Values estimated by a neural network for known or invented materials.

With ML-r2SCAN, we obtain for YMgZn4Ag2Pt (I-4m2) a free-carrier plasma frequency of 5.42 eV.

Calculations on In<sub>x</sub>Ga<sub>1−x</sub>As (x = 0.25)/Al<sub>x</sub>Ga<sub>1−x</sub>P (x = 0.625) on a (001) GaAs substrate with ML-HSE06 + spin-orbit coupling (remark: this method failed a lab check) yield a band offset VBM(In<sub>0.25</sub>Ga<sub>0.75</sub>As) − VBM(Al<sub>0.625</sub>Ga<sub>0.375</sub>P) of 0.77 eV.

Calculations on the RbTmO<sub>2</sub>(10-14) (R-3m)/carbon(100) (Fd-3m) interface, fit 2 with ML-r²SCAN+rVV10 with HSE06 band edges (remark: 4f levels left out) yield a band offset VBM(RbTmO<sub>2</sub>) − VBM(C) of -1.42 eV.

Calculations on Ag<sub>2</sub>MgSiSe<sub>2</sub>S<sub>2</sub> (C2) with ML-HSE06 yield an electronic part of the relative permittivity (ε<sub>el</sub>) of 5.40.